Surrogate-model predictions

compound, space group, system, method, remark, result
monoclinic HfO2, P21/c, Sn on Hf's site next to interstitial C, surrogate HSE, shallow levels aren't counted, transition level ε(+/2+) measured down from the CBM 2.73 eV
cubic SiC, "F-43m, #216", "niobium interstitial migration, 3C, charge state +5", ML-estimated HSE, -, migration barrier 3.5 eV
monoclinic ZrO2, "P2_1/c, #14", defect pair of tin substituting for zirconium and fluorine substituting for oxygen (Sn_Zr–F_O), ML-predicted HSE, -, binding energy Eb (positive = bound) for Fermi level at the host's own trapped hole's level -0.07 eV
monoclinic InGaZnO4, "P2/m, #10", "defect pair of magnesium substituting for zinc and germanium substituting for zinc (Mg_Zn–Ge_Zn), alloy with ordered site occupancy", ML-estimated HSE, -, binding energy Eb (positive = bound) for Ge_Zn^{2+} + Mg_Zn^{0} → (Ge_Zn-Mg_Zn)^{2+} 0.01 eV
wurtzite GaN, -, defect pair of the hydrogen interstitial and hafnium substituting for gallium (H_i–Hf_Ga), ML-estimated HSE, shallow levels aren't counted, transition level ε(0/2+) measured from the VBM 2.1 eV
α-Al2O3, R-3c, Cd on Al's site next to Li on Al's site, ML-HSE, -, binding energy Eb (positive = bound) for Cd_Al^{0} + Li_Al^{+} → (Cd_Al-Li_Al)^{+} 0.63 eV
2H-AlN, -, defect pair of the potassium interstitial and zirconium substituting for aluminum (K_i–Zr_Al), ML-HSE, -, binding energy Eb (positive = bound) for neutral defects 1.52 eV
alpha-quartz SiO2, "P3_221, #154", defect pair of tellurium substituting for oxygen and carbon substituting for silicon (Te_O–C_Si), estimated HSE, shallow levels aren't counted, transition level ε(2-/0) measured from the VBM 7.03 eV
cubic MgO, "Fm-3m, #225", "migration of the Ti_Mg–V_Mg pair, rock-salt, charge state -2", ML-r²SCAN, -, migration barrier 2.44 eV
bixbyite In2O3, -, defect pair of tungsten substituting for indium and chlorine substituting for oxygen (W_In–Cl_O), ML-predicted HSE, shallow levels aren't counted, transition level ε(2+/3+) measured down from the CBM 0.25 eV
rutile GeO2, "P4_2/mnm, #136", defect pair of the fluorine interstitial and tin substituting for germanium (F_i–Sn_Ge), ML-estimated HSE, shallow levels aren't counted, transition level ε(0/+) measured from the VBM 0.34 eV
beta-Ga2O3, "C2/m, #12", defect pair of iodine substituting for oxygen and beryllium substituting for gallium (I_O–Be_Ga), ML-predicted HSE, -, binding energy Eb (positive = bound) for Fermi energy at the conduction band edge 1.51 eV